Surrogate-model predictions

film of Cu<sub>3</sub>VS<sub>4</sub>(110) on InAs(110)
functional: ML-estimated r²SCAN+rVV10
W<sub>sep</sub>: 0.74 J/m^2

film of Nb<sub>3</sub>Au(100) on CuAu(001)
functional: ML-estimated r²SCAN+rVV10
W<sub>sep</sub>: 4.3 J/m^2

film of Ti(10-11) on AlGaN<sub>2</sub>(100) [wurtzite (11-20)]
functional: ML-estimated r²SCAN+rVV10
remark: this method failed a lab check: work of separation
W<sub>sep</sub>: 3.45 J/m^2

I-42m Cu2CdGeTe4(103) on Pnnm RuAs2(010)
functional: ML-estimated r²SCAN+rVV10
W<sub>sep</sub>: 0.99 J/m^2